Machine-learning estimates, not calculations

surrogate HSE06 gives interstitial Nb (Nb_i) diffusion in β-gallia (doubly positive) a migration barrier of 1.22 eV.

surrogate r2SCAN gives C migration by the interstitial mechanism in GeO2 (P42/mnm) (rutile, charge 0) a migration barrier of 1.71 eV.

estimated r2SCAN predicts that interstitial Pd (Pd_i) diffusion in zinc blende ZnSe (net charge 0) has a migration barrier of 0.4 eV.

ML-predicted r2SCAN predicts that diffusion of the Ge_Ni-V_Ni complex in orthorhombic nickel monosilicide has a migration barrier of 2.35 eV.

ML-r2SCAN gives interstitial vanadium diffusion in polar orthorhombic hafnium dioxide (net charge 0) a migration barrier of 2.33 eV.

surrogate r2SCAN gives Hf migration by the interstitial mechanism in WS2 (P63/mmc) (bulk 2H, charge +4) a migration barrier of 1.52 eV.

ML-r2SCAN gives diffusion of the Pt_C-V_C complex in diamond-cubic carbon (doubly positive) a migration barrier of 8.66 eV.

surrogate r2SCAN predicts that interstitial Cu (Cu_i) diffusion in bulk 2H-tungsten(IV) selenide (net charge 0) has a migration barrier of 0.7 eV.

surrogate r2SCAN predicts that diffusion of the As_Al-V_Al complex in wurtzite aluminium nitride (singly negative) has a migration barrier of 2.85 eV.

estimated r2SCAN gives interstitial Sb (Sb_i) diffusion in zinc blende boron monoarsenide (singly negative) a migration barrier of 1.67 eV.

ML-estimated r2SCAN predicts that interstitial Mo (Mo_i) diffusion in bixbyite scandium(III) oxide (singly positive) has a migration barrier of 2.18 eV.

estimated HSE06 gives diffusion of the N_O-V_O complex in tetragonal zirconium oxide (singly positive) a migration barrier of 1.19 eV.